Surrogate-model predictions for materials that may not exist (not simulated directly)

## orthorhombic Te₃O₈ in Ccce
ML-r2SCAN results
universal anisotropy index: 2.4

## monoclinic SrY₂Se₄ in Cc
ML-r2SCAN results
universal anisotropy index: 0.28

## K2Zn3SnSb2Se9 in P21
ML-r2SCAN+rVV10 results
universal anisotropy index: 0.6

## Er4Ti2Cd3Hg6S19 in Cmc21
ML-r2SCAN results
universal anisotropy index: 0.4

## monoclinic Eu₂Pd₂In₃Ga in Pm
ML-r2SCAN results
universal anisotropy index: 1.1

## cubic Ta₃FeAl in Pm-3m
ML-r2SCAN results
universal anisotropy index: 0.6

## orthorhombic La₂RhTiSi₄ in Amm2
ML-r2SCAN results
universal anisotropy index: 0.3

## orthorhombic Y₂TeS₂ in Immm
ML-r2SCAN+rVV10 results
universal anisotropy index: 1.9

## Sc2CoPdN in P4/mmm
ML-r2SCAN results
universal anisotropy index: 0.4

## Ra2Ge6S11N2 in Cm
ML-r2SCAN results
universal anisotropy index: 0.6

## rhombohedral MgFe₂Sn₂GeF₁₈ in R3m
ML-r2SCAN+U results
universal anisotropy index: 1.9

## monoclinic Y₄NiBi in P2₁/m
ML-r2SCAN results
universal anisotropy index: 0.8